Machine-learning estimates, not calculations

monoclinic Ga2O3, Y_Ga–Mo_Ga by ML-HSE06 -> pair binding energy for Mo_Ga[2+] + Y_Ga[0] → (Mo_Ga-Y_Ga)[2+] (positive = bound) 0.03 eV
c-Si, Ge_Si–Ag_Si by estimated HSE06 -> pair binding energy for neutral defects (positive = bound) 0.11 eV